These calculated values have been blurred a little, so none is exact

crystal; symmetry; case; theory; remark; result
monoclinic HfO₂; -; Lu-vacancy pair (Lu_Hf–V_O); approximate hybrid DFT (HSE06); -; (2-/-) charge transition level below the CBM 0.5 eV
monoclinic Ga₂O₃; -; F-N pair (F_O–N_O); approximate hybrid DFT (HSE06); -; (0/+) charge transition level below the CBM 1.84 eV
rutile TiO₂; -; Al-Mg pair (Al_Ti–Mg_Ti); approximate hybrid DFT (HSE06); sensitive to the host's soft mode; (3-/0) charge transition level below the CBM 2.67 eV
wurtzite BeO; P6₃mc, hexagonal; B-vacancy pair (B_Be–V_Be); approximate hybrid DFT (HSE06); -; (0/+) charge transition level below the CBM 8.42 eV
BN; F-43m; Be on B's site next to Be on B's site; approximate hybrid DFT (HSE06); -; (2-/-) charge transition level below the CBM 4.05 eV
wurtzite ZnO; -; Cu-S pair (Cu_Zn–S_O); approximate hybrid DFT (HSE06); "Cu_Zn–S_O(+4) may not be converged; Cu_Zn–S_O can rearrange into a lower defect"; (2+/4+) charge transition level below the CBM 2.1 eV
β-Si₃N₄; P6₃/m, hexagonal; C-Ge pair (C_N–Ge_Si); approximate hybrid DFT (HSE06); -; (-/0) charge transition level below the CBM 3.74 eV
4H-SiC; P63mc; C vacancy; approximate hybrid DFT (HSE06); -; (-/0) charge transition level below the CBM 0.69 eV
zinc-blende GaP; F4̄3m, cubic; O-O pair (O_P–O_P); approximate hybrid DFT (HSE06); the host may rearrange around O_P–O_P(0); (2-/0) charge transition level below the CBM 0.06 eV
hexagonal La₂O₃; -; N-Si pair (N_O–Si_La); approximate hybrid DFT (HSE06); -; (2-/0) charge transition level below the CBM 0.09 eV